Formula; Space group; Theory; Charge-current spin polarization P_j [%]
Fe15Pd44C (iron palladium carbide); P4/m; ML-r2SCAN; 65